Estimates for ideal, clean interfaces

Compound; Functional; Remark; Result
Pm-3m HoRh (110)/Pm-3m NiAl (110) interface; estimated r2SCAN+rVV10; -; work per unit area to separate the interface into two free surfaces 2.97 J/m²
Fm-3m PbTe (100)/Pnma Ba₃GeO (010) interface; estimated r2SCAN+rVV10; -; work per unit area to separate the interface into two free surfaces 0.68 J/m²
Fm-3m TiN(100) on I4/mmm MoSi2(101); estimated r2SCAN+rVV10; -; work per unit area to separate the interface into two free surfaces 1.71 J/m²
Ni (111) on Ti-terminated Ti₂AlC (0001) (211 MAX structure); estimated r2SCAN+rVV10; this method has passed no lab check, and failed one on pairs that react; reversible work per unit area to separate the interface into two free surfaces 5.27 J/m²
I4/mcm Mo5Ge3(100) on I-42d SiO2(001); estimated r2SCAN+rVV10; this method failed a lab check: work of separation; work per unit area to separate the interface into two free surfaces 1.99 J/m²
F-43m InSb (110)/Cmcm BaZnOS (110) interface; estimated r2SCAN+rVV10; -; work per unit area to separate the interface into two free surfaces 0.9 J/m²
Pnma Ni₃B (010)/Fm-3m Cu (100) interface; estimated r2SCAN+rVV10; -; work per unit area to separate the interface into two free surfaces 4.21 J/m²
P6₃/mmc Zr (10-11)/Pm-3m TmMg (100) interface; estimated r2SCAN+rVV10; -; work per unit area to separate the interface into two free surfaces 2.56 J/m²
P-6m2 WC (10-10)/I4/mmm SrGa₄ (112) interface; estimated r2SCAN+rVV10; -; work per unit area to separate the interface into two free surfaces 2.4 J/m²
P4/nmm Bi₂OS₂ (001)/F-43m AlP (110) interface; estimated r2SCAN+rVV10; -; work per unit area to separate the interface into two free surfaces 0.78 J/m²
Fm-3m ZrN (100)/P-3m1 MgCl₂ (0001) interface; estimated r2SCAN+rVV10; this method failed a lab check: work of separation; work per unit area to separate the interface into two free surfaces 0.57 J/m²
Fm-3m NdS (100)/Fm-3m LiI (110) interface; estimated r2SCAN+rVV10; this method failed a lab check: work of separation; work per unit area to separate the interface into two free surfaces 0.51 J/m²
P6₃/mmc Ti₂GaN (0001)/Pbcm PbO (100) interface; estimated r2SCAN+rVV10; this method failed a lab check: work of separation; work per unit area to separate the interface into two free surfaces 1.04 J/m²
Au(001) on BaF2(111) (fluorite structure); estimated r2SCAN+rVV10; this method failed a lab check: a work of adhesion's change between two substrates; reversible work per unit area to separate the interface into two free surfaces 0.49 J/m²
Im-3m Nb (110)/Cmcm Al₂TiO₅ (010) interface; estimated r2SCAN+rVV10; this method failed a lab check: work of separation; work per unit area to separate the interface into two free surfaces 2 J/m²
Pm-3m CuAu₃ (100)/Pm-3m LiTl (100) interface; estimated r2SCAN+rVV10; -; work per unit area to separate the interface into two free surfaces 2.07 J/m²
Pbam Ti₉Se₂ (100)/Fm-3m Al (100) interface; estimated r2SCAN+rVV10; -; work per unit area to separate the interface into two free surfaces 3.51 J/m²
Pm-3m TaIr₃ (100)/Fd-3m HfW₂ (111) interface; estimated r2SCAN+rVV10; -; work per unit area to separate the interface into two free surfaces 6.55 J/m²
P63/mmc CrSb(0001) on Fm-3m Ag(110); estimated r2SCAN+rVV10; -; work per unit area to separate the interface into two free surfaces 2 J/m²
Fm-3m LiH(100) on Fm-3m K2Te(110); estimated r2SCAN+rVV10; -; work per unit area to separate the interface into two free surfaces 0.28 J/m²
P-6m2 NbN (10-10)/Pm-3m ZrRu (100) interface; estimated r2SCAN+rVV10; -; work per unit area to separate the interface into two free surfaces 4.13 J/m²
I4/mmm TiH2(101) on I41md NbP(001); estimated r2SCAN+rVV10; -; work per unit area to separate the interface into two free surfaces 3.2 J/m²
P4₂/mnm SnO₂ (100)/Cmcm Sr₂Ta₂O₇ (010) interface; estimated r2SCAN+rVV10; -; work per unit area to separate the interface into two free surfaces 0.6 J/m²
La(111) on RuB2(210) (ruthenium diboride structure); estimated r2SCAN+rVV10; this method has passed no lab check, and failed one on pairs that react; reversible work per unit area to separate the interface into two free surfaces 3.03 J/m²
I4/mmm MoSi₂ (001)/P6₃/mmc SrAgP (0001) interface; estimated r2SCAN+rVV10; this method failed a lab check: work of separation; work per unit area to separate the interface into two free surfaces 1.56 J/m²
P6₃/mmc MoS₂ (0001)/I-42d CuAlSe₂ (101) interface; estimated r2SCAN+rVV10; -; work per unit area to separate the interface into two free surfaces 0.23 J/m²
P-3m1 Sc₂C (10-10)/P2₁2₁2₁ KAs (001) interface; estimated r2SCAN+rVV10; this method failed a lab check: work of separation; work per unit area to separate the interface into two free surfaces 1.12 J/m²
P-3m1 CaMg₂N₂ (10-11)/P-1 HfZrO₄ (101) [baddeleyite (-101)] interface; estimated r2SCAN+rVV10; -; work per unit area to separate the interface into two free surfaces 1.72 J/m²
Fd-3m Fe₃O₄ (100)/Cmcm ZrSi₂ (010) interface; estimated r2SCAN+rVV10; -; work per unit area to separate the interface into two free surfaces 2.5 J/m²
Pm-3m KMgF₃ (100)/P4/nmm SnO (001) interface; estimated r2SCAN+rVV10; -; work per unit area to separate the interface into two free surfaces 0.3 J/m²
I4/mmm NbGa3(001) on I-42m Cu2CdGeSe4(001); estimated r2SCAN+rVV10; this method failed a lab check: work of separation; work per unit area to separate the interface into two free surfaces 1.26 J/m²
La (111) on C (0001) (graphite structure); estimated r2SCAN+rVV10; this method failed its lab check; reversible work per unit area to separate the interface into two free surfaces 0.82 J/m²